Importantly, the ML-estimated H_V of Nb<sub>0.8</sub>Ni<sub>0.2</sub>C is 12.9 GPa. Importantly, the ML-estimated H_V of HoVSi<sub>4</sub> is 14.2 GPa.